Estimated by a model fitted to DFT

When I4/mmm NbGa3(001) with a P-421c Pd4Se(110) overlayer is calculated with ML-r2SCAN+rVV10, the interfacial work of separation is 3.51 J/m^2.
When I4/mcm Mo2B(001) on Fm-3m InTe(100) is calculated with ML-r2SCAN+rVV10, the interfacial work of separation is 2.49 J/m^2.
When the interface between Pb(111) and MoO3(100) (molybdite structure) is calculated with ML-r2SCAN+rVV10 (remark: this method failed a lab check: a work of adhesion's change between two substrates), the interfacial work of separation is 0.67 J/m^2.
When Ni(001) on SrO(110) (rock salt structure) is calculated with ML-r2SCAN+rVV10 (remark: this method failed a lab check: a work of adhesion's change between two substrates), the interfacial work of separation is 1.75 J/m^2.